Neural-network predictions for materials that may not exist

- ScCu₈Zn₄ (I4/mmm): ML-DFT-r2SCAN predicted band gap 0.0 eV
- BiPtIr₂S₆ (Cmmm): ML-DFT-r2SCAN predicted band gap 0.0 eV